Estimated by a model fitted to DFT

At the surrogate r2SCAN+rVV10 level, hexagonal Ti2AlC(0001) on top of monoclinic Sc2Si2O7(110) (remark: this method failed a lab check: work of separation) shows a W_sep of 2 J/m^2.
According to surrogate r2SCAN+rVV10, P-31c Ti3O(0001) on Pm-3m Ni3Si(111) has a W_sep of 5.3 J/m^2.
According to surrogate r2SCAN+rVV10, I4/mmm MoSi2(001) on P-3m1 BaMg2Bi2(10-11) (remark: this method failed a lab check: work of separation) has a W_sep of 1 J/m^2.
At the surrogate r2SCAN+rVV10 level, orthorhombic SiS2(010) on top of PbFCl-type NdSF(001) shows a W_sep of 0.3 J/m^2.
According to surrogate r2SCAN+rVV10, hexagonal VB2(10-11) on top of orthorhombic Y3Ge4(001) has a W_sep of 2.7 J/m^2.
At the surrogate r2SCAN+rVV10 level, orthorhombic SrSn(010) on top of cubic SrHg(110) shows a W_sep of 0.8 J/m^2.
At the surrogate r2SCAN+rVV10 level, orthorhombic CaTi2O4(001) on top of hexagonal MoSe2(0001) (remark: this method failed a lab check: work of separation) shows a W_sep of 1.2 J/m^2.
According to surrogate r2SCAN+rVV10, orthorhombic PdGe(101) on top of tetragonal W2B(101) has a W_sep of 3.7 J/m^2.
At the surrogate r2SCAN+rVV10 level, hexagonal MnSb(10-11) on top of body-centered tetragonal In(001) shows a W_sep of 1.4 J/m^2.
According to surrogate r2SCAN+rVV10, monoclinic CoGe(100) on top of trigonal Ti6O(0001) has a W_sep of 4.5 J/m^2.
According to surrogate r2SCAN+rVV10, monoclinic Co2Al9(001) on top of cubic BaO(100) (remark: this method failed a lab check: work of separation) has a W_sep of 1.4 J/m^2.
According to surrogate r2SCAN+rVV10, La(111)/YTaO4(−111) (M′-fergusonite type) (remark: this method failed a lab check: a work of adhesion's change between two substrates) has a W_sep of 1.4 J/m^2.